Estimates for ideal, clean interfaces

Crystal; Method; Remark; Work of separation [J/m²]
MoTe2(001) [P21/m] on Mo2C(101) [Pbcn]; ML-r2SCAN+rVV10; -; 1.9
CuPd(110) on Ta2C(01−11) (anti-CdI2 structure); ML-r2SCAN+rVV10; this method has passed no lab check, and failed one on pairs that react; 3.8
NiAl(110) [Pm-3m] on Pr2O2Te(101) [I4/mmm]; ML-r2SCAN+rVV10; this method failed a lab check: work of separation; 0.9
Fd-3m Ge(100) on Cmcm BaZnOS(010); ML-r2SCAN+rVV10; -; 0.7
Gd2BiO2(103) [I4/mmm] on InS(010) [Pnnm]; ML-r2SCAN+rVV10; this method failed a lab check: work of separation; 1.2
YCu5(10-10) [P6/mmm] on CdCN2(11-20) [R-3m]; ML-r2SCAN+rVV10; this method failed a lab check: work of separation; 1.8
Cu2ZnGeSe4(001) [I-42m] on SrF2(110) [Fm-3m]; ML-r2SCAN+rVV10; -; 0.4
NiAs(10-10) [P63/mmc] on Pd(100) [Fm-3m]; ML-r2SCAN+rVV10; -; 3.1
SiC(100) [F-43m] on BaMg2P2(0001) [P-3m1]; ML-r2SCAN+rVV10; -; 2.4
P63/mmc Ru(0001) on R-3 La4Ti3O12(0001); ML-r2SCAN+rVV10; this method failed a lab check: work of separation; 1.5
ZrC(100) [Fm-3m] on Ba3SiO5(001) [I4/mcm]; ML-r2SCAN+rVV10; this method failed a lab check: work of separation; 1
TiAl(101) on top of MgTiO3(0001) (ilmenite structure); ML-r2SCAN+rVV10; this method failed a lab check: a work of adhesion's change between two substrates; 1.7
FePt(001) [P4/mmm] on NbGa3(001) [I4/mmm]; ML-r2SCAN+rVV10; -; 5.1
Hf5Ge3(10-10) [P63/mcm] on Rh(110) [Fm-3m]; ML-r2SCAN+rVV10; -; 5.5
NbTe2(10-1) [C2/m] on HfZrO4(110) [P-1] [baddeleyite (110)]; ML-r2SCAN+rVV10; this method failed a lab check: work of separation; 0.4
Pt2Ge3(001) [Pnma] on Ga2Te5(100) [I4/m]; ML-r2SCAN+rVV10; this method failed a lab check: work of separation; 0.7